These calculated values have been blurred a little, so none is exact

According to approximate HSE06, interstitial Cu in α-quartz SiO2 (remark: the host may rearrange around Cu_i(-1)) has a +1/-1 level relative to the VBM of 6.25 eV.
According to approximate HSE06, a single O vacancy next to a vacant Zr site in monoclinic ZrO2 (remark: the host may rearrange around v_O–v_Zr(+1); the host may rearrange around v_O–v_Zr(0)) has a location of ε(+1/0) above the valence band edge of 1.86 eV.
According to approximate r2SCAN, the -2 state of interstitial S atoms in LaAlO3 (space group R-3c) (rhombohedral) has a migration energy (in all three dimensions) of 2.05 eV.
According to approximate HSE06, the nearest-neighbour configuration of Ga at a site normally held by Al and the V_N defect in wurtzite AlN (space group P63mc) has a -1/-2 ionization level above the VBM of 5.44 eV.
According to approximate HSE06, the Mg_Al-Zr_Al pair in α-Al2O3 has an energy of the +1/0 transition below the conduction band bottom of 8.03 eV.
At the approximate r2SCAN level, vacancy-mediated In_Ti (V_Ti partner) with charge -5 in TiO2 (space group I41/amd) (anatase) (remark: The guest and the vacancy have formal charges of one sign, so they may repel, and be kept together only by the definition) shows a diffusion barrier (along [0 1 0]) of 2.36 eV.
According to approximate HSE06, the nearest-neighbour pair of a single H interstitial and substitutional La on the Hf site in HfSiO4 (space group I41/amd) has a pair binding energy at total charge -2 of -0.27 eV.
At the approximate HSE06 level, the 1NN complex of a single Be atom replacing Si with one Mg atom in place of a host Si atom in 4H-SiC shows a pair binding energy at total charge -2 of 0.46 eV.
According to approximate HSE06, the Sn_In-V_In pair in InGaZnO4 (space group P2/m) (an ordered alloy) (remark: the host may rearrange around Sn_In–v_In(+1)) has a +1/-1 charge-state transition energy above the VBM of 0.68 eV.
According to approximate HSE06, a vacancy of O next to a vacancy of O in polar orthorhombic HfO2 has a binding energy (positive if they attract) (v_O(0) + v_O(+1) → v_O–v_O(+1)) of 0.03 eV.
At the approximate HSE06 level, Au on Si's site next to interstitial Si in silicon shows a pair binding energy (Au_Si(-1) + Si_i(0) → Au_Si–Si_i(-1)) of 3.04 eV.
According to approximate HSE06, S at a site normally held by P directly beside an empty Ga lattice site in zinc-blende GaP (remark: v_Ga can rearrange into a lower defect) has a binding energy (positive if they attract) (S_P(+1) + v_Ga(-2) → S_P–v_Ga(-1)) of 1.36 eV.
At the approximate HSE06 level, one H atom in an interstitial position with C occupying one Si site as its nearest neighbour in beta-Si3N4 shows a complex binding energy for total charge -3 of 1.21 eV.
At the approximate r2SCAN level, H(i) in rock-salt TaC shows a diffusion barrier (in all three dimensions) of 0.28 eV.
According to approximate HSE06, the F_O-Ga_Ge complex in argutite (GeO2) has a neutral-state association energy of 4.22 eV.
At the approximate HSE06 level, the nearest-neighbour pair of P at a site normally held by Se and N at a site normally held by Se in 2H-WSe2 (space group P63/mmc) shows an energy of the 0/-1 transition below the conduction band bottom of 1.33 eV.